Output of a DFT surrogate for materials that may not exist

When monoclinic FeSi2Ta (P21, monoclinic) is calculated with ML-r²SCAN, quasi-harmonic to first order, the average linear CTE at 300 K (r2SCAN) is 7.8 ppm/K. We ran ML-r²SCAN, quasi-harmonic to first order on tetragonal GdIn2Zn (P4/m, tetragonal) and found that its average linear CTE at 300 K (r2SCAN) is 17.0 ppm/K.